Rough figures, taken from calculations and perturbed at random

| formula | symmetry | system | functional | remark | result |
|---|---|---|---|---|---|
| β-silicon nitride | P6_3/m, hexagonal | Si vacancy | approximate HSE06 hybrid DFT | v_Si can rearrange into a lower defect | (-1/-2) level's depth below the conduction band minimum 4.14 eV |
| HfZrO4 (HZO) | Pc, monoclinic | pair made of F replacing O and the O vacancy, compositionally ordered alloy | approximate HSE06 hybrid DFT | - | (0/-3) level's depth below the conduction band minimum 0.37 eV |
| cubic boron arsenide | - | H interstitial | approximate HSE06 hybrid DFT | - | (0/-1) level's depth below the conduction band minimum 1.01 eV |
| silicon-I | - | pair made of a substitutional Te dopant and a F interstitial | approximate HSE06 hybrid DFT | - | donor ionization energy (+1/0) 0.43 eV |